RaMoO₄ in P2₁/c | ML-r2SCAN+U (remark: without LO-TO splitting) | highest zone-center phonon frequency 916 cm⁻¹